* GaPdSi [Pnma], neutral Si vacancy, Si-rich: ML-r2SCAN defect formation energy 0.65 eV
* largely disordered Zr3Ir on an amorphous ZrO2 substrate, with 7 O/nm² at the interface: ML-r2SCAN (remark: a learned potential made the glass; this method failed a lab check) effective work function 3.54 eV
* K2Au3S2I [R-3m]: ML-r2SCAN shear modulus 6.0 GPa
* 1L-ZrNCl supported on TaS2: ML-r²SCAN+rVV10 with HSE06 band edges (remark: this method failed a lab check) electron barrier 1.51 eV
* CdTe (110) (F-43m) with a WB2 (0001) (P6_3/mmc) overlayer: ML-r²SCAN+rVV10 (remark: this method failed a lab check) work of separation 2.07 J/m²
* H22C24N4O3 [C2/c]: ML-r²SCAN+rVV10 predicted band gap 2.67 eV
* ScIr deposited on InGaP2 (001): ML-r²SCAN with HSE06 band edges (remark: this method failed a lab check) electron barrier 0.62 eV
* As2HfTi [P6_3mc]: ML-r²SCAN, quasi-harmonic to first order mean linear thermal expansion at 300 K by r2SCAN 8.9 10⁻⁶/K
* S3TeZn4 [Pmn2_1]: ML-r²SCAN+rVV10 bulk modulus 72 GPa
* Fe2MoO6 [C2/c], temperature: 300: ML-r2SCAN mean lattice thermal conductivity with one isotope of each element at 300 K by the Boltzmann equation in r2SCAN 2.32 W/(m K)
* non-crystalline Fe63Al24Ir13 (at.%): ML-r2SCAN (remark: a learned potential made the glass) density 8.27 g/cm³
* Ca2LaZnSn2Au4 [P21/m]: ML-r2SCAN energy of formation -0.75 eV/atom
* Cu2MnSiTe4 [I-42m]: ML-r²SCAN+rVV10 mean lattice thermal conductivity with one isotope of each element at 300 K by the Boltzmann equation in r2SCAN 6.1 W/(m K)
* Im-3m Fe(110) on Pbam Ca2SnO4(010): ML-r²SCAN+rVV10 with HSE06 band edges (remark: this method failed a lab check) electron barrier 0.93 eV
* 4H-SiC/amorphous Ti0.6Ba0.4O1.6 interface: ML-r²SCAN with hybrid band edges (remark: a learned potential made the glass; this method failed a lab check) electron barrier 0.16 eV
* RbPrSe2 (10-14) (R-3m) with a BaZrO3 (100) (Pm-3m) overlayer, coincidence cell 2: ML-r²SCAN+rVV10 (remark: this method failed a lab check) work of separation 1.10 J/m²